Estimates only: a machine-learned model predicted what each named method would give, and no value below is a calculation or measurement. Some random noise has been added.

For the relaxed separation work of an interface holding an amount of B equivalent to 1/3 ML between Os(0001) and caesium chloride-type RuSi(110) (remark: not checked against measurements), estimated r2SCAN yields about 3.5 J/m2.
The estimated r2SCAN+rVV10 prediction for the work of adhesion (energy per area to part the interface into relaxed surfaces, leaving the impurity where the energy is lower) of the Au(111)/O-ended delafossite-type PdCoO2(0001) interface after the addition of 1.3e15 atoms/cm² of B (remark: this method has passed no lab check, and failed one on pairs that react) is about 2.24 J/m².
Applied to a layer of Mo(110) on a substrate of polar orthorhombic hafnia-type ZrO2(210) with 1.2e15 C atoms per square centimetre sandwiched between them (remark: this method failed a lab check: a work of adhesion's change between two substrates), estimated r2SCAN+rVV10 gives the relaxed interfacial work of separation as 1.9 J/m².
Estimated r2SCAN+rVV10 predicts the relaxed adhesion energy (work per area to split the interface, minimized over which surface keeps the impurity) for MgO(110) (rock salt structure) coated with Cr(110), with Cl at an areal density of 10.7 nm^-2 at the boundary (remark: this method failed a lab check: a work of adhesion's change between two substrates) to be about 0.6 J/m2.
Note on the Sc(0001)/VB(101) (CrB structure) junction incorporating O at a coverage of 1.29 ML (remark: not checked against measurements): work of separation (relaxed separated slabs minus the joined interface, per unit area, with the impurity on its preferred side) with estimated r2SCAN is about 2.02 J/m².
Estimated work of separation for tetragonal zirconia-type HfO2(001) covered first with an amount of F equivalent to 0.67 ML and then with Ru(0001) (remark: not checked against measurements) (estimated r2SCAN): about 0.9 J/m2.
For the Ni(111)-on-baddeleyite-type ZrO2(111) interface carrying 5.1 O atoms per square nanometre (remark: this method failed a lab check: a work of adhesion's change between two substrates), the film-substrate work of separation (including relaxation, with the impurity remaining on the surface where it is more stable) expected from estimated r2SCAN+rVV10 is 1.11 J/m2.
Method: estimated r2SCAN+rVV10; property: work of separation (relaxed, with the impurity staying on whichever surface gives the lower energy); structure: Bi(0001) on Ta2Si(101) (CuAl2 structure) with 2.29 ML of Mn trapped beneath the film (remark: this method has passed no lab check, and failed one on pairs that react); value: 2.59 J/m².
For a system consisting of the Cu3Au(111)-on-TiSi2(111) (C49 structure) interface carrying 11.7 atoms of N per square nanometre (remark: this method has passed no lab check, and failed one on pairs that react), the estimated r2SCAN+rVV10 relaxed separation work (lower of the values for leaving the impurity on the film or on the substrate) is 1.43 J/m2.
The estimated r2SCAN number for the relaxed separation work (lower of the values for leaving the impurity on the film or on the substrate) of anti-anatase-type Mo2N(001) covered first with 0.62 ML of Cl and then with Mo(110) (remark: not checked against measurements) is 0.6 J/m².
Result for Cu(111)/rutile-type IrO2(101) with 0.44 ML of N between film and substrate (remark: not checked against measurements), estimated r2SCAN level, relaxed adhesion energy (work per area to split the interface, minimized over which surface keeps the impurity): 0.85 J/m2.
According to estimated r2SCAN+rVV10, the relaxed work of adhesion for In(101) bonded to rock salt-type SrO(001) with B at an areal density of 13.5 nm^-2 in between (remark: this method failed a lab check: a work of adhesion's change between two substrates) equals 1.4 J/m².
The estimated r2SCAN number for the work of separation (relaxed, with the impurity staying on whichever surface gives the lower energy) of Na(110) bonded to Sc2O3(110) (bixbyite structure) with 3.7 atoms/nm² of Cl in between (remark: not checked against measurements) is about 1.0 J/m².
The estimated r2SCAN+rVV10 prediction for the relaxed work of separation (cost per unit area of detaching the film, with the impurity on the more favourable face) of Au(001) bonded to rock salt-type NaCl(001) with Cl impurities at 6.5e14 cm⁻² in between (remark: this method failed a lab check: a work of adhesion's change between two substrates) is 0.3 J/m².
